| Formula | Space group | Case | Theory | Remark | Result |
|---|---|---|---|---|---|
| AgNbO₃/SrZrO₃ heterojunction on a (001) KNb₀.₅Sb₀.₅O₃ substrate | - | - | an ML model of a dielectric-dependent hybrid+SOC | this method failed a lab check | hole barrier from the first layer into the second 1.2 eV |
| BaSi₃/HfO₂ gate stack | - | - | ML-r²SCAN | a learned potential made the glass; this method failed a lab check | effective work function 3.3 eV |
| K₃CuO₄N₄ | R3c | - | ML-r²SCAN | - | electronic permittivity 2.7 |
| SnTlCsSiTe₄ | C2/c | temperature: 300 | ML-r²SCAN | - | mean lattice thermal conductivity with one isotope of each element at 300 K by the Boltzmann equation in r2SCAN 0.24 W/(m K) |
| Ti3WC4 | C2/m | - | ML-r²SCAN | - | phonon-limited resistivity at 300 K 26 μΩ cm |
| Sn | Fd3̄m | dilute Se dopant | ML-r²SCAN | - | heat of solution from its element -0.1 eV |
| CaSb₂ | Imma | - | ML-r²SCAN | - | mean linear thermal expansion at 300 K 20 ppm/K |
| C₃H₅N₂NaO₄S | P2₁/c | - | ML-r²SCAN | without LO-TO splitting | highest zone-center phonon frequency 3613 cm-1 |
| Pb (111)/Sr-terminated orthorhombic perovskite-type SrZrO₃ (101) interface | - | - | ML-r2SCAN+rVV10 with HSE06 band edges | - | electron barrier 2.2 eV |
| cubic CoAl (100)/orthorhombic MoO₃ (100) | - | - | ML-r2SCAN+rVV10 with HSE06 band edges | this method failed a lab check | electron barrier 0.2 eV |
| YB₄ | R3̄m | (0001) slab | ML-RPBE | - | adsorption energy of H by RPBE -1.0 eV |
| Se-S-As-Sb glass (41 at.% S, 10 at.% As and 8 at.% Sb, balance Se) | - | - | ML-r2SCAN+D3 | a learned potential made the glass | estimated gap without tail states 1.6 eV |
| ordered ZnSe₀.₇₅Te₀.₂₅ | P4̄3m | Se interstitial | ML-r2SCAN with HSE06 band edges | further charges may be stable | transition level above valence band (+1/0) 0.3 eV |
| Ge₀.₈Sc₀.₂O₁.₉/monolayer WS₂ | - | - | ML-r2SCAN with hybrid band edges | a learned potential made the glass; this method failed a lab check | electron barrier 0.5 eV |
| Mn₂Ni₅Si | I4/mmm | (114) slab | ML-RPBE | - | adsorption energy of C by RPBE 2.2 eV |
| Cu alloyed with Sb (T = 800 K) | - | - | ML-r²SCAN | - | free energy of segregation to grain boundaries -0.7 eV |